* 3C-Ag (111) deposited on trigonal ZrSe2 (0001): ML-r2SCAN+rVV10 minimum interfacial distance 2.71 angstrom
* orthorhombic Mo2C (111) deposited on rhombohedral GeTe (11-20): ML-r2SCAN+rVV10 minimum interfacial distance 2.17 angstrom
* orthorhombic perovskite NaMgF3 (010) deposited on orthorhombic BaSiN2 (010): ML-r2SCAN+rVV10 minimum interfacial distance 2.36 angstrom
* orthorhombic Pd3B (001) deposited on orthorhombic BaMgF4 (010): ML-r2SCAN+rVV10 minimum interfacial distance 2.21 angstrom
* orthorhombic Y3TaO7 (110) deposited on hexagonal GaN (0001)B, lattice match 3: ML-r2SCAN+rVV10 minimum interfacial distance 1.86 angstrom
* I4/mmm Ba2ZnN2(001) on Fm-3m Na2O(110): ML-r2SCAN+rVV10 minimum interfacial distance 2.41 angstrom
* hexagonal CuAlO2 (11-20) deposited on cubic AlP (110): ML-r2SCAN+rVV10 minimum interfacial distance 1.81 angstrom
* hexagonal Pr (0001) deposited on orthorhombic BiInO3 (100): ML-r2SCAN+rVV10 minimum interfacial distance 2.24 angstrom